Estimates from a network trained on simulations for possibly hypothetical materials.

* orthorhombic SrPtAl4 in Cmcm, (111) slab: ML-r²SCAN work function 3.51 eV